Calculated results with some random noise added

approximate HSE06 gives S at a site normally held by C directly beside the Si_C substitutional defect in 4H-SiC (P63mc) a binding energy for S_C(0) + Si_C(0) → S_C–Si_C(0) of -0.06 eV.